Q: What does ML-r2SCAN with HSE06 band edges give for substitutional arsenic on the tellurium site in tetragonal Be5PtTe6 in P-4m2 (at the allowed chemical potentials that minimize its formation energy) (remark: further charges may be stable)?
A: The defect formation energy with EF halfway between the VBM and CBM is 0.42 eV.

Q: What does ML-r2SCAN with hybrid band edges give for 4H-SiC with an amorphous B0.7Hf0.3O1.65 overlayer (remark: a learned potential made the glass; this method failed a lab check)?
A: The conduction band discontinuity (B0.7Hf0.3O1.65 minus 4H-SiC) is 2.13 eV.